Surrogate-model predictions

1. HfSiO4 in I41/amd, F on O's site next to interstitial vanadium (V, which isn't a vacancy): ML-DFT-HSE06 complex binding energy (positive = bound) for (F_O–vanadium_i)^1+ formed from F_O^1+ + vanadium_i^0 0.49 eV